Estimates for ideal, clean interfaces

## Co-terminated FeSi-type CoSi(111)–Hf(0001) interface
surrogate r2SCAN+rVV10 results
remark: this method has passed no lab check, and failed one on pairs that react
work of separation: 4.47 J m-2

## hexagonal Sm(0001)/tetragonal CuGaS2(101) junction
surrogate r2SCAN+rVV10 results
remark: this method failed a lab check: work of separation
work of separation: 2.54 J m-2

## tetragonal FePt(001)/tetragonal Zr3Te(110) junction
surrogate r2SCAN+rVV10 results
work of separation: 5.07 J m-2

## hcp Tl(10-11)/tetragonal CuMnAs(100) junction
surrogate r2SCAN+rVV10 results
work of separation: 1.23 J m-2